Surrogate-model predictions

Cu2O(110)/LaCuOSe(102) interface
functional: surrogate r2SCAN+rVV10
work of separation: 1.49 J/m²

I-4 Ni3P(100) on Immm LiC(101)
functional: surrogate r2SCAN+rVV10
remark: this method failed a lab check: work of separation
work of separation: 1.15 J/m²